Calculated results with some random noise added

1. monoclinic HfO2, vacancy on the O sublattice and Ca on the Hf sublattice on neighbouring sites: approximate HSE06 (remark: the host may rearrange around Ca_Hf–v_O(+2); a lower state of Ca_Hf–v_O(+2) may be missing; the host may rearrange around Ca_Hf(0)) binding energy (Fermi level at the host's own trapped hole's level) 0.92 eV
2. wurtzite GaN [P63mc], substitutional Ge on the Ga site in the first coordination shell of Ca substituting for Ga: approximate HSE06 stabilization energy of the pair in Ca_Ga(0) + Ge_Ga(+1) → Ca_Ga–Ge_Ga(+1) 0.09 eV
3. α-Al2O3, Zn on Al's site next to interstitial H: approximate HSE06 binding energy (positive if they attract) (Zn_Al(-1) + H_i(+1) → Zn_Al–H_i(0)) 1.33 eV